Provenance: each value below was estimated by a machine-learned model emulating the named method, and none was calculated or measured. Some random noise has been added.

System: beryllium incorporated on the germanium sublattice next to cobalt incorporated on the germanium sublattice (BeGe–CoGe) in α-quartz GeO2; functional: ML-estimated HSE06 hybrid DFT; association energy (> 0 is attractive) for neutral defects: 2.2 eV.
Turning to the (Sb_Se + W_i) complex in zinc-blende ZnSe, the ML-estimated HSE06 hybrid DFT binding energy (positive if they attract) (between neutral defects) amounts to 2.4 eV.
We consider a complex of cobalt incorporated on the beryllium sublattice and selenium incorporated on the oxygen sublattice in wurtzite BeO, for which the ML-estimated HSE06 hybrid DFT Eb (neutral defects, energy cost of separating the pair) is about 1.5 eV.
[ML-estimated HSE06 hybrid DFT] The binding energy (positive if they attract) (between neutral defects) for interstitial Co next to interstitial Ni in CaF2 (Fm-3m) is 0.76 eV.
Going by ML-estimated HSE06 hybrid DFT, the binding energy Eb (neutral pair from neutral constituents, positive if bound) for Bi on La's site next to Mn on La's site in rhombohedral LaAlO3 (R-3c) should be 0.5 eV.
In the ML-estimated HSE06 hybrid DFT description of Au at the In position complexed with Te at the O position (Au_In–Te_O) in bixbyite In2O3 (Ia-3), the binding energy (positive if they attract) (between neutral defects) is 1.18 eV.
Note that the ML-estimated HSE06 hybrid DFT binding energy (positive if they attract) (between neutral defects) for Sb replacing N adjacent to Sr replacing Si in β-N4Si3 (P63/m) is 6.6 eV.
When a Br dopant on an As site adjacent to a missing Al atom in AlAs is treated with ML-estimated HSE06 hybrid DFT, the binding energy (positive if they attract) (between neutral defects) is 3.6 eV.
The table lists the ML-estimated HSE06 hybrid DFT binding energy of the complex for neutral pair from neutral constituents (positive if bound) for a bismuth–fluorine defect pair (BiTi–FO) in anatase titanium dioxide (I4$_{1}$/amd, #141) as about 1.5 eV.
